Surrogate-model predictions

formula  space group  case  functional  remark  result
HfO2  Pca21  La on Hf's site next to interstitial Ni  ML-predicted HSE06  -  binding energy (positive if they attract) (La_Hf(-1) + Ni_i(+2) → La_Hf–Ni_i(+1)) 0.61 eV
4H-SiC  -  S_C-S_C complex  ML-estimated HSE06  shallow levels aren't counted  transition level above valence band (+4/+2) 1.51 eV